ML-r2SCAN+rVV10 gives 1L WS$_{2}$ supported on CoSi$_{2}$(111) an unrelaxed work of adhesion of 0.36 J m⁻².
ML-r2SCAN+rVV10 gives 1L SnS supported on RuO$_{2}$(110) an unrelaxed work of adhesion of 1.90 J m⁻².